Within ML-r²SCAN with HSE06 band edges, ZrCr2 on SiGe(110) (remark: this method failed a lab check) is found to have an n-SBH of 0.56 eV.

TaPd2 on CdSe(10-10) was studied in ML-r²SCAN with HSE06 band edges (remark: this method failed a lab check), where its n-SBH equals -0.07 eV.

TiIr3/GaAs (100) was studied in ML-r²SCAN with HSE06 band edges (remark: this method failed a lab check), where its n-SBH equals 0.60 eV.

YTe/c-BN (001) was studied in ML-r²SCAN with HSE06 band edges (remark: this method failed a lab check), where its n-SBH equals 3.13 eV.

PdSi/c-BN (110) was studied in ML-r²SCAN with HSE06 band edges (remark: this method failed a lab check), where its n-SBH equals 2.60 eV.

Within ML-r²SCAN with HSE06 band edges, Re3B/O-terminated diamond (111) (remark: this method failed a lab check) is found to have an n-SBH of 3.27 eV.

Within ML-r²SCAN with HSE06 band edges, NbCr2/AlN (000-1) (remark: this method failed a lab check) is found to have an n-SBH of 1.94 eV.

Mo/3C-SiC (100) was studied in ML-r²SCAN with HSE06 band edges (remark: this method failed a lab check), where its n-SBH equals 0.51 eV.

Within ML-r²SCAN with HSE06 band edges, NiSi/H-terminated diamond (110) (remark: this method failed a lab check) is found to have an n-SBH of 4.91 eV.

Ni3Sn4 on 3C-SiC(001) was studied in ML-r²SCAN with HSE06 band edges (remark: this method failed a lab check), where its n-SBH equals 0.69 eV.

Within ML-r²SCAN with HSE06 band edges, RhPb2 on diamond(001) (remark: this method failed a lab check) is found to have an n-SBH of 4.39 eV.

CuGa2/AlAs (110) was studied in ML-r²SCAN with HSE06 band edges (remark: this method failed a lab check), where its n-SBH equals 1.02 eV.

Within ML-r²SCAN with HSE06 band edges, Mg2La on O-terminated diamond(110) (remark: this method failed a lab check) is found to have an n-SBH of 3.72 eV.

VCoSi on AlSb(001) was studied in ML-r²SCAN with HSE06 band edges (remark: this method failed a lab check), where its n-SBH equals 1.08 eV.

Rh2Si/O-terminated diamond (100) was studied in ML-r²SCAN with HSE06 band edges (remark: this method failed a lab check), where its n-SBH equals 3.14 eV.

VCoSi/3C-SiC (110) was studied in ML-r²SCAN with HSE06 band edges (remark: this method failed a lab check), where its n-SBH equals 0.46 eV.